ML-GGA-PBEsol predicts that the (011) surface of Ba3Ge4 (Immm) has an electron work function of 2.23 eV.
ML-HSE predicts that MnAl2I6Cl2 (C2/m) has an estimated VBM–CBM gap of 4.06 eV.
ML-r²SCAN gives a neutral Ru vacancy in RuPt3 (P4/mmm) (Ru-rich) an energy of formation of 0.93 eV.
ML-r2SCAN+rVV10 with HSE06 band edges gives ZrS₂(0001) [P3̄m1] on MgAl₂C₂(0001) [P3̄m1] a ΔEv (ZrS₂ relative to MgAl₂C₂) of -1.09 eV.
ML-r²SCAN gives PbLa2O2 (I4/mmm) a Drude plasma frequency of 4.06 eV.
ML-r2SCAN+rVV10 predicts that Ga₅Sb₂₃Ta₇₂ glass (remark: a learned potential made the glass) has a dens. of 13.78 g/cc.
ML-r²SCAN gives LaSePtSb₂ (P4/nmm, #129) a Drude plasma frequency of 3.81 eV.
ML-r²SCAN gives Au₂NiO₄(110) (I4₁/a, #88) (from the bulk band edges) an ionisation energy of 6.81 eV.